Surrogate-model predictions

| crystal | functional | remark | work of separation [J/m²] |
|---|---|---|---|
| β-PbF2(111) on top of Ruddlesden-Popper Ba2ZrS4(001) | ML-r2SCAN+rVV10 | - | 0.64 |
| Fd-3m Ge(110) on P63/mmc CaIn2P2(10-10) | ML-r2SCAN+rVV10 | - | 0.87 |
| rhombohedral Bi2GeTe4(0001) on top of anti-Ruddlesden-Popper Ca4P2O(101) | ML-r2SCAN+rVV10 | - | 0.64 |
| η′-Cu6Sn5(100) on top of cubic PtAl(110) | ML-r2SCAN+rVV10 | - | 2.61 |
| P6222 NbGe2(10-10) on P63/mmc Sr(10-11) | ML-r2SCAN+rVV10 | - | 2.24 |
| tetragonal PdHg(101) on top of trigonal ZrTe2(0001) | ML-r2SCAN+rVV10 | - | 0.8 |
| cubic Tm2O3(110) on top of cubic ZnS(110) | ML-r2SCAN+rVV10 | - | 1.31 |
| rhombohedral LaAlO3(01-12) on top of monoclinic ZrSe3(001) | ML-r2SCAN+rVV10 | - | 0.48 |
| R-3m CuAlO2(01-12) on P-3m1 CaMg2As2(0001) | ML-r2SCAN+rVV10 | - | 0.73 |
| AlB2-type YbSi2(10-11) on top of loellingite FeAs2(001) | ML-r2SCAN+rVV10 | this method failed a lab check: work of separation | 2 |
| cubic ScSb(100) on top of monoclinic SrBi2O4(100) | ML-r2SCAN+rVV10 | this method failed a lab check: work of separation | 0.57 |
| orthorhombic ScSi(001) on top of hexagonal BaAgSb(10-12) | ML-r2SCAN+rVV10 | this method failed a lab check: work of separation | 1.27 |